Estimates, from a fitted model

# ML-estimated static dielectric constant; ML-estimated band gap [eV]; ML-estimated formation energy [eV/atom]; ML-estimated thermal conductivity [W/m·K]; ML-estimated volume per atom [Å³]
Bi0.44Y0.56VO4 | 23.0 2.6 -2.62 2.38 13.52
Ca3O7Sn2 | 13.6 4.6 -2.73 3.68 12.76
Ca0.36Ba0.64GeSiO5 | 9.6 5.6 -2.87 2.19 13.32
YAs2BrO4 | 14.8 3.1 -2.12 2.02 16.27
Lu0.98Pr0.02PSe4 | 10.3 1.9 -0.94 1.87 26.0
TbTaSnO6 | 20.0 4.0 -3.01 3.85 12.67
CaTi0.5Zr0.5O3 [Pnma] | 95 3.6 -3.54 3.02 11.99
Na2H5Fe5O11 | 16.0 2.2 -1.54 5.6 9.45